Neural-network predictions for materials that may not exist (not simulated directly).

Y3BPt2Se2S6 in R-3c, at 300 K / ML-DFT-r2SCAN / median MFP of heat-carrying phonons: 23 nm
ZrB2(10-11)/CaAg(001) junction / ML-r2SCAN+rVV10 / contact potential difference Φ(ZrB2) − Φ(CaAg): 1.0 eV
Fr2Cd2IAs in P4mm, No. 99 / ML-r2SCAN+rVV10 / cohesive energy including spin-orbit coupling: 2.1 eV atom⁻¹
GeTaSb3 in I4/m, No. 87 / ML-DFT-r2SCAN / N(EF): 0.38 per eV per atom